Values estimated by a neural network (not simulated directly)

When amorphous Te52Ge29Se19 is calculated with ML-r2SCAN meta-GGA (remark: a learned potential made the glass), the static dielectric constant is 21.0.
We ran ML-r2SCAN+U+rVV10 on Mn₃V₂O₈ (Cmce) and found that its ΔEf is -2.29 eV atom⁻¹.